Estimates for ideal, clean interfaces

surrogate r2SCAN+rVV10 gives Pm-3m Na3OCl(110) on Pnnm RuSb2(110) a work of separation of 0.75 J/m².

surrogate r2SCAN+rVV10 gives Fm-3m Fe3Si(110) on Fd-3m MgAl2O4(110) (remark: this method failed a lab check: work of separation) a work of separation of 1.64 J/m².

surrogate r2SCAN+rVV10 gives cubic Nb3Pt (111)/hexagonal NbSe2 (0001) a work of separation of 2.53 J/m².

surrogate r2SCAN+rVV10 predicts that tetragonal Zr2Si (101)/hexagonal YCu5 (10-10) has a work of separation of 2.97 J/m².

surrogate r2SCAN+rVV10 predicts that tetragonal Nb5Ge3 (110)/trigonal BaSb2O6 (10-11) (remark: this method failed a lab check: work of separation) has a work of separation of 3.07 J/m².

surrogate r2SCAN+rVV10 gives α-V2C (110)/cubic SrZrO3 (110) (remark: this method failed a lab check: work of separation) a work of separation of 2.38 J/m².

surrogate r2SCAN+rVV10 predicts that hexagonal Ti (10-10)/hcp Er (0001) has a work of separation of 3.14 J/m².

surrogate r2SCAN+rVV10 predicts that Im-3m W(100) on R-3m Bi4Se3(0001) has a work of separation of 2.58 J/m².

surrogate r2SCAN+rVV10 predicts that rhombohedral Sb (0001)/tetragonal AuI (001) (remark: this method failed a lab check: work of separation) has a work of separation of 0.21 J/m².

surrogate r2SCAN+rVV10 predicts that cubic Ge (111)/β-BaO2H2 (001) has a work of separation of 0.84 J/m².

surrogate r2SCAN+rVV10 gives hexagonal NbAu2 (10-10)/orthorhombic PtGe (001) a work of separation of 3.63 J/m².

surrogate r2SCAN+rVV10 gives orthorhombic Co2Si (001)/trigonal AlPO4 (10-10) (remark: this method failed a lab check: work of separation) a work of separation of 0.87 J/m².

surrogate r2SCAN+rVV10 predicts that Ba(110) on Mo-ended Mo2B(001) (CuAl2 structure) (remark: this method has passed no lab check, and failed one on pairs that react) has a work of separation of 1.95 J/m².

surrogate r2SCAN+rVV10 predicts that hcp Os (10-10)/D03 LaMg3 (100) has a work of separation of 3.45 J/m².

surrogate r2SCAN+rVV10 gives orthorhombic LaRh (001)/orthorhombic Co2Si (001) a work of separation of 3.21 J/m².

surrogate r2SCAN+rVV10 gives orthorhombic FeAl3Si2 (001)/cubic TaIr3 (100) a work of separation of 5.53 J/m².